In place of calculations or measurements, all entries below give a machine-learned model's estimate of what the named method would yield. Some random noise has been added.

If ML-HSE06 is used for the defect in Si made by adding Nb at an interstitial site to a monovacancy with two Se substituted in its first shell, the resulting neutral-interstitial binding energy is 2.6 eV.
Q: What is the ML-HSE06 interstitial trapping energy (energy before capture minus energy after, neutral charge states throughout) for an extra Ag atom between lattice sites attached to a monovacancy with four Ga substituted in its first shell in diamond-cubic Ge (Fd-3m, No. 227)? A: 3.3 eV.
For an As substitutional on Si next to an Au substitutional on Si in zinc-blende SiGe (an ordered alloy), we find the ML-HSE06 E$_b$ (neutral pair from neutral constituents, energy released on pairing) to be 1.3 eV.
We consider Ni on Si's site next to interstitial Mn in zinc-blende SiGe (F-43m, an ordered alloy), for which the ML-HSE06 binding energy (positive if they attract) (between neutral defects) is 1.9 eV.
Note that the ML-HSE06 association energy for neutral defects (positive if bound) for the (In_{Si} + Au_{Si}) complex in zinc-blende SiGe (F-43m, chemically ordered alloy) is about 0.5 eV.
For a complex of Pd at an interstitial site and a substitutional Na impurity at the Si site in zinc blende GeSi (F-43m, an ordered alloy), the ML-HSE06 E_bind (neutral pair from neutral constituents, > 0 is attractive) is 2.7 eV.
For a cluster of three Be and one Ga substituted next to a vacancy in diamond cubic Si (Fd-3m), the total binding energy (energy released on assembling the neutral cluster from isolated neutral defects) expected from ML-HSE06 is 5.92 eV.
The ML-HSE06 pairing energy (neutral defects, positive = bound) for Sr on Si's site next to interstitial Pt in zinc-blende SiGe (F-43m, an ordered alloy) is 2.3 eV.
The E_bind (positive means attraction) for neutral defects that ML-HSE06 assigns to the nickel interstitial neighboring the carbon interstitial in zincblende SiGe (ordered mixed crystal) is about 1.1 eV.
ML-HSE06 predicts the capture energy (drop in energy on adding one neutral interstitial to the neutral cluster) for a single Li interstitial bound to the vacancy-centred Al4V cluster in diamond-cubic germanium (Fd-3m) to be 1.0 eV.
Applied to a vacant site bordered by four Bi in substitutional positions in Si with an interstitial Cr atom attached, ML-HSE06 gives the incremental binding energy (separate cluster and interstitial minus the combined complex, all neutral) as 0.9 eV.
The short answer is that the ML-HSE06 binding energy of the complex (neutral defects, > 0 is attractive) for a Mo–Ba defect pair (Mo_i–Ba_Si) in diamond cubic silicon is 2.5 eV.
Using ML-HSE06, we find that the interstitial detachment energy (cost of moving the added interstitial far from the cluster, all species neutral) for diamond-cubic germanium (Fd-3m, cubic) containing a single Cl interstitial attached to the dopant-decorated vacancy Mg2V is 3.3 eV.
Applied to a complex of Sb on a lattice site and an interstitial Al atom (Sb$_\text{Si}$–Al$_\text{i}$) in diamond cubic elemental silicon, ML-HSE06 gives the binding energy (neutral pair from neutral constituents, positive if bound) as 0.2 eV.
For N at an interstitial site adjacent to Re at a substitutional site (Nᵢ–Re_Si) in elemental silicon-I, we find the ML-HSE06 E_bind for neutral pair from neutral constituents (positive = bound) to be 1.82 eV.
With the ML-HSE06 functional, the binding energy (positive if they attract) (between neutral defects) for fluorine at an interstitial site adjacent to niobium at an interstitial site in zinc-blende Si₀.₅Ge₀.₅ (chemically ordered alloy) works out to 1.41 eV.
